Rough figures, taken from calculations and perturbed at random.

Applied to a pair made of a zirconium vacancy and tungsten incorporated on the hafnium sublattice in HfZrO₄ (hafnium zirconate) (Pc, #7, ordered alloy) (remark: v_Zr can rearrange into a lower defect; a level of W_Hf–v_Zr may be missing), approximate DFT-r2SCAN gives the binding energy for (W_Hf–V_Zr)⁻² from W_Hf⁺² + V_Zr⁻⁴ (positive if bound) as 1.7 eV.
The predicted binding energy for (Sc_Al–V_N)⁰ from Sc_Al⁰ + V_N⁰ (positive if bound) for Sc on Al's site next to a vacancy of N in wurtzite AlN (P63mc), using approximate DFT-r2SCAN, is about 0.81 eV.
The approximate DFT-HSE06 functional places the binding energy for (Se_As–Se_As)⁺² from Se_As⁺¹ + Se_As⁺¹ (positive if bound) for a pair made of selenium incorporated on the arsenic sublattice and selenium incorporated on the arsenic sublattice in zinc blende gallium(III) arsenide at about -0.2 eV.
Our approximate DFT-r2SCAN estimate of the binding energy for (O_C–Sn_C)⁺¹ from O_C⁺¹ + Sn_C⁰ (positive if bound) for O on C's site next to Sn on C's site in C (Fd-3m) is 3.25 eV.
If you need the binding energy for Fermi energy at the conduction band edge (positive if bound) for Se on As's site next to Te on As's site in zinc-blende GaAs (F-43m), approximate DFT-HSE06 gives about -0.4 eV.
Approximate DFT-HSE06 puts the binding energy for Fermi level at the host's own trapped hole's level (positive if bound) for a pair made of tantalum incorporated on the hafnium sublattice and scandium incorporated on the hafnium sublattice in HfZrO₄ (hafnium zirconate) (Pc, #7, ordered alloy) (remark: the host may rearrange around Sc_Hf(+1)) at -0.21 eV.
Note on a pair made of fluorine incorporated on the oxygen sublattice and fluorine incorporated on the oxygen sublattice in zircon-type hafnium orthosilicate (remark: some electrons of F_O–F_O(-4) may be the host's own; the host may rearrange around F_O(-1)): binding energy for (F_O–F_O)⁻⁴ from F_O⁻¹ + F_O⁻¹ + 2 e⁻ (positive if bound) with approximate DFT-HSE06 is about -0.3 eV.
Evaluating the binding energy for Fermi energy at the conduction band edge (positive if bound) for a pair made of an interstitial fluorine atom and fluorine incorporated on the oxygen sublattice in monoclinic zirconium oxide (remark: F_O–F_i can rearrange into a lower defect; F_i can rearrange into a lower defect) with approximate DFT-HSE06 gives 0.23 eV.
The entry for S on O's site next to interstitial H in monoclinic HfO2 (P21/c) (remark: S_O–H_i(+7) is lower with its parts further apart; S_O–H_i(+7) may not be converged; the host may rearrange around S_O(+6); S_O(+6) may not be converged; a level of S_O–H_i may be missing) records the approximate DFT-r2SCAN binding energy for (S_O–Hᵢ)⁺⁷ from S_O⁺⁶ + Hᵢ⁺¹ (positive if bound) as about -1.37 eV.
If you need the binding energy for (Cl_O–Y_Al)⁻¹ from Cl_O⁻¹ + Y_Al⁰ (positive if bound) for a pair made of yttrium incorporated on the aluminum sublattice and chlorine incorporated on the oxygen sublattice in alpha-aluminium oxide (remark: the host may rearrange around Cl_O–Y_Al(-1); the host may rearrange around Cl_O(-1)), approximate DFT-HSE06 gives about 0.14 eV.
